Output of a DFT surrogate for materials that may not exist (not calculations):

With ML-r2SCAN+rVV10 with HSE06 band edges, we obtain for CoPt(001) (P4/mmm) on top of Cu3AsS4(010) (Pmn2_1) (remark: this method failed a lab check) a hole Schottky barrier of 0.53 eV.
Calculations on Lu2FBr5 (F222) with ML-r²SCAN yield a ρ_calc of 4.91 g/cm³.
Calculations on BaGaON (Pca2_1) with ML-r2SCAN shifted to the HSE06 gap yield an estimated excess of the optical onset over the energy gap of 0.257 eV.
With ML-r2SCAN+rVV10, we obtain for PtYF6 (platinum yttrium fluoride) (C2/m) (evaluated at temperature T = 300 K) a frequency below which phonons contribute 90% of κL of 209 1/cm.